Rough figures, taken from calculations and perturbed at random.

If approximate r2SCAN with HSE06 band edges is used for a-ZrO2 with a largely disordered Mo3Ca metal gate, with 7 O/nm² at the interface (remark: a learned potential made the glass; doubtful), the resulting hole barrier is about 4.2 eV.
The table lists the approximate r2SCAN+rVV10 with HSE06 band edges hole barrier for a TiAlN2 (001) (P4/mmm) [rock salt (100)]/GeO2 (100) (P4_2/mnm) stack (remark: this method failed a lab check: a barrier's change between two metals on one substrate) as about 3.48 eV.
[approximate r2SCAN with HSE06 band edges] The hole barrier for a ZrSi2 contact to Si (100), with Pt segregated at the interface (remark: this method failed its lab check) is 1.18 eV.
For a MoAl5 contact to α-Ga2O3 (0001) (remark: this method failed its lab check), the hole barrier at the approximate r2SCAN with HSE06 band edges level of theory is 5.2 eV.
